# Values estimated by a neural network

compound & symmetry & functional & surface formation energy [J m-2] \\
\hline
triclinic Al(SO$_{4}$)N(100) slab & P-1, No. 2 & ML-DFT-r2SCAN & 0.5 \\